Machine-learning estimates, not calculations

4H-SiC, Mg at a Si site paired with a Cl interstitial by estimated HSE06 => binding energy (attraction positive) for Mg_Si(-1) + Cl_i(+1) → Mg_Si–Cl_i(0) 1.61 eV
Si2N2O (Cmc21), P_O substitutional defect paired with Te occupying one N site at nearest-neighbour distance by ML-HSE06 => charge-conserving binding energy for P_O(-1) + Te_N(+1) → P_O–Te_N(0) 1.03 eV
zinc-blende GaAs, In on Ga's site next to interstitial Ni by estimated HSE06 => fixed-charge binding energy for In_Ga(0) + Ni_i(+1) → In_Ga–Ni_i(+1) 0.05 eV
HfO2, As on O moving with a neighbouring V_O, q = -1, monoclinic by ML-r2SCAN => migration enthalpy 3.21 eV
beta-Ga2O3, complex of the Co_i defect and the N_O substitutional defect at nearest-neighbour separation by ML-HSE06 (remark: shallow levels aren't counted) => transition level above valence band (+2/+1) 1.41 eV
CuAu-I ordered InGaAs2 (P-4m2), Al_In-Si_Ga pair, an ordered alloy by surrogate HSE06 => binding energy for Al_In(0) + Si_Ga(+1) → Al_In–Si_Ga(+1) -0.05 eV
monoclinic ZrO2 (P21/c), 1NN complex of substitutional Si on the Zr site with a single H interstitial by ML-estimated HSE06 => binding energy, neutral complex from neutral partners 1.09 eV
zinc-blende CdTe (F-43m), Li in place of one Cd atom beside an As_Te substitution by ML-predicted HSE06 (remark: shallow levels aren't counted) => thermodynamic 0/-1 level above the valence band 0.67 eV
InGaZnO4 (P2/m), nearest-neighbour configuration of Sc occupying one Ga site and the W-on-In substitution, an ordered alloy by ML-estimated HSE06 => binding energy (positive if they attract) (between neutral defects) 0.08 eV
α-quartz SiO2, C_i-Li_i complex by ML-predicted HSE06 => charge-conserving binding energy for C_i(+2) + Li_i(+1) → C_i–Li_i(+3) -1.73 eV
wurtzite GaN, interstitial Cu and a single Be interstitial on neighbouring sites by ML-estimated HSE06 (remark: shallow levels aren't counted) => +3/+1 level relative to the VBM 1.9 eV
GaSb (F-43m), Ga-site B with an adjacent Ga vacancy [-1], zinc-blende by ML-predicted r2SCAN => migration barrier 2.06 eV